Estimates from a network trained on simulations for materials that may not exist (not first-principles results):

[ML-hybrid DFT (HSE06)] Li2CuWTe2S2 (space group Cmm2, No. 35): static k value = 6.42
[ML-DFT (r2SCAN)] Gd3RuO6 (gadolinium ruthenium oxide) (space group P2_1/c, No. 14): static k value = 22.0
[ML-r2SCAN and r2SCAN+rVV10] RbYTe2 (rubidium yttrium telluride) (space group P6_3/mmc, No. 194): static k value = 11.0
[ML-r2SCAN and r2SCAN+rVV10] AlVTeS5 (space group P23, No. 195): static k value = 12.1
[ML-DFT (r2SCAN)] Sr2Ti4O9Br2 (space group C2/m): static k value = 29.4
[ML-HSEsol] Li2Ti3Pd2AuIn3 (space group P3m1, No. 156): static k value = 31.2
[ML-r2SCAN+U and HSE06] Li2ZnCu2P2O9 (space group Pnma, No. 62): static k value = 7.9
[ML-DFT (r2SCAN)] CsGaO2 (cesium gallium oxide) (space group Pnna, No. 52): static k value = 10.8
[ML-r2SCAN and r2SCAN+rVV10] Tl3GaBr3Cl3 (space group P-1, No. 2): static k value = 14.3
[ML-r2SCAN and r2SCAN+rVV10] HgMg4Se5 (space group R3m): static k value = 9.1
[ML-r2SCAN+U and HSE06] LiCrMo2O6 (lithium chromium molybdenum oxide) (space group Cmc2_1, No. 36): static k value = 11.6
[ML-r2SCAN+U and HSE06] MoSiP3O11 (space group R-3c): static k value = 4.95